Estimates, from a fitted model

Each compound, then its ML-estimated band gap [electronvolts]
Li0.04Zn0.9Ge1.1Ga0.96N3 3.12
In0.65Ni0.35TaO4 3.69
Sb2Te1.6S1.4 0.64
NaNb0.2Ta0.8N2 2.03
BaLi0.4Na0.6F3 (Pm-3m, #221) 9.89
NaSiAsC2S7 3.00
RbSi2Ag19S14 1.59
Gd2Ba3SnSe8 1.98
Zn0.5Cd0.5O 2.72
KYbTe2 1.63
Zr0.92P0.08S2 1.85
BaHfGa2Se6 2.03
Mg0.4Zn0.6Ga2O4 4.67
Ba2SiTe2S2 2.42
BaGa2SnS6 2.88
Ag1.8Cu1.2PS4 2.44
RbTbO2 5.03
AgInS0.45Se1.55 1.44
K7LaGe4Te4Se9 1.87
Al2Au5F21 3.20
NaInSnSe4 2.01
YbZn3P3 0.95
Cu3NbS3.44Se0.56 2.45
AlSb0.1N0.9 3.76
Mg0.3Ni0.7O 3.89
Li0.75Ag0.25Cl 4.99
Li1.6K0.4CuF4 3.93
In2SnGeTe5 (P-3m1) 0.68
CsTm(SnSe3)2 1.70
NdLaO3 5.06
Pr(AlS2)3 2.89
CsSrYbS3 2.85